# Properties predicted by machine learning for real and hypothetical materials (not simulated directly)

| Crystal | Theory | Remark | Valence offset (film less substrate) [eV] |
|---|---|---|---|
| Fm-3m K2S(110)/P2/c MgWO4(110) heterojunction | ML-r2SCAN+rVV10 with HSE06 band edges | - | 2.54 |
| Fd-3m La2Hf2O7(110)/Pmc21 AlInN2(100) [wurtzite (11-20)] heterojunction | ML-r2SCAN+rVV10 with HSE06 band edges | - | -1.36 |
| P63mc ZnO(11-20) on Fm-3m SrSe(100) | ML-r2SCAN+rVV10 with HSE06 band edges | - | -1.23 |
| P63/m Ba4Ta2O9(10-10)/Pm-3m BaSnO3(100) heterojunction, lattice match 2 | ML-r2SCAN+rVV10 with HSE06 band edges | - | 0.59 |
| Fm-3m Xe(100) on I4/mmm Rb2CaH4(001) | ML-r2SCAN+rVV10 with HSE06 band edges | - | -3.28 |
| I4/m Ba2CaWO6(001) on I-43m Li3NbO4(100) | ML-r2SCAN+rVV10 with HSE06 band edges | - | 0.42 |
| F-43m DyNiSb(100)/Pnma BiCuS2(001) heterojunction | ML-r2SCAN+rVV10 with HSE06 band edges | 4f levels left out | 1.09 |
| P42/nmc Zn3P2(100)/I4/mcm SrS2(112) heterojunction | ML-r2SCAN+rVV10 with HSE06 band edges | - | 0.79 |
| I4/mmm BaO2(001)/Pa-3 FeS2(100) heterojunction | ML-r2SCAN+rVV10 with HSE06 band edges | - | 0.40 |
| P63mc GaN(0001)A/P63/mmc WSe2(0001) heterojunction, lattice match 2 | ML-r2SCAN+rVV10 with HSE06 band edges | - | -1.83 |
| P-3m1 CaCd2As2(10-11)/C2/c Y2MoO6(100) heterojunction | ML-r2SCAN+rVV10 with HSE06 band edges | - | 2.68 |
| P4/nmm AgLaOS(001)/I4/mmm Ca4Sb2O(001) heterojunction | ML-r2SCAN+rVV10 with HSE06 band edges | - | -1.15 |
| I-42d CdSnP2(101) on R-3c Al2O3(11-23) | ML-r2SCAN+rVV10 with HSE06 band edges | - | 2.72 |
| Fm-3m LiBr(110)/F-43m SiC(111)B heterojunction | ML-r2SCAN+rVV10 with HSE06 band edges | - | -1.80 |
| Fd-3m Ca2Ta2O7(100)/P-3m1 Tm2O2S(0001) heterojunction | ML-r2SCAN+rVV10 with HSE06 band edges | 4f levels left out | 0.11 |
| Pm-3m SrZrO3(100)/Fdd2 Au2O3(010) heterojunction | ML-r2SCAN+rVV10 with HSE06 band edges | - | -0.22 |
| P-3m1 La2O3(0001) on P-4m2 Ga2AsP(112) [zincblende (110)] | ML-r2SCAN+rVV10 with HSE06 band edges | - | -2.74 |
| P-3m1 La2O2Se(0001) on P21/c Ba3P14(10-1) | ML-r2SCAN+rVV10 with HSE06 band edges | - | 0.16 |
| P-6c2 BaTiSi3O9(0001)/P2/c GdTaO4(010) heterojunction | ML-r2SCAN+rVV10 with HSE06 band edges | 4f levels left out | 0.61 |
| Fm-3m ZrO2(110)/Pm-3m Ca3BiN(100) heterojunction | ML-r2SCAN+rVV10 with HSE06 band edges | - | -4.36 |
| P21/c LaVO4(001)/C2/m Y2Si2O7(110) heterojunction | ML-r2SCAN+rVV10 with HSE06 band edges | - | -0.31 |
| P-3m1 La2O2Se(01-11) on I-42d SiO2(101) | ML-r2SCAN+rVV10 with HSE06 band edges | - | 3.51 |
| Pnma Sb2S3(100)/Pbca ZnAs(001) heterojunction | ML-r2SCAN+rVV10 with HSE06 band edges | - | -1.21 |
| Fm-3m MgO(100)/Fm-3m Rb2TeCl6(111) heterojunction | ML-r2SCAN+rVV10 with HSE06 band edges | - | 0.61 |